Estimated by a model fitted to DFT

When the TiN(001)/SrO-terminated cubic perovskite-type SrTiO3(001) interface is calculated with ML-estimated r2SCAN+rVV10 (remark: this method failed a lab check: a work of adhesion's change between two substrates), the interface separation energy is 0.79 J m-2.
When the Fm-3m Pd(110)/I4/mcm TlInSe2(100) interface is calculated with ML-estimated r2SCAN+rVV10 (remark: this method failed a lab check: work of separation), the work of separation per unit area is 1.88 J m-2.
When the P63/mmc C(0001)/Fm-3m Au(110) interface is calculated with ML-estimated r2SCAN+rVV10, the work of separation per unit area is 0.51 J m-2.
When the Fm-3m Pt(111)/P63/mmc Er(10-10) interface is calculated with ML-estimated r2SCAN+rVV10, the work of separation per unit area is 5.27 J m-2.
We ran ML-estimated r2SCAN+rVV10 on P213 CoSi(100) on P63/mmc Ho(0001) and found that its work of separation per unit area is 3.72 J m-2.
We ran ML-estimated r2SCAN+rVV10 on the Cmmm Ta5B6(111)/P63/mmc Re(10-10) interface and found that its work of separation per unit area is 5.02 J m-2.
When the Ta(110)/rock salt-type ZrC(110) interface is calculated with ML-estimated r2SCAN+rVV10 (remark: this method has passed no lab check, and failed one on pairs that react), the interface separation energy is 4.87 J m-2.
When I41/amd YSi2(001) on Pnma Sr2Sn(001) is calculated with ML-estimated r2SCAN+rVV10 (remark: this method failed a lab check: work of separation), the work of separation per unit area is 1.18 J m-2.
When the P63/mmc Ru(0001)/I4/mcm CuAl2(211) interface is calculated with ML-estimated r2SCAN+rVV10, the work of separation per unit area is 4.58 J m-2.
When the Cmcm ScSi(001)/Fm-3m Na2Se(111) interface is calculated with ML-estimated r2SCAN+rVV10 (remark: this method failed a lab check: work of separation), the work of separation per unit area is 0.42 J m-2.
We ran ML-estimated r2SCAN+rVV10 on Fd-3m SrPd2(111) on P63/mmc Pm(0001) and found that its work of separation per unit area is 2.08 J m-2.
When the Fd-3m Ge(110)/Fm-3m K2PdCl6(110) interface is calculated with ML-estimated r2SCAN+rVV10, the work of separation per unit area is 1.19 J m-2.
When Im-3m Nb(110) on Pm-3m ScPd3(111) is calculated with ML-estimated r2SCAN+rVV10, the work of separation per unit area is 3.81 J m-2.
When the P213 CoSi(110)/R-3m KLaS2(10-14) interface is calculated with ML-estimated r2SCAN+rVV10 (remark: this method failed a lab check: work of separation), the work of separation per unit area is 0.84 J m-2.
We ran ML-estimated r2SCAN+rVV10 on Fd-3m Co3O4(110) on Fm-3m BaSe(100) and found that its work of separation per unit area is 1.29 J m-2.
When I4/mmm Tb2O2Te(102) on I4/mcm TlSe(100) is calculated with ML-estimated r2SCAN+rVV10, the work of separation per unit area is 0.54 J m-2.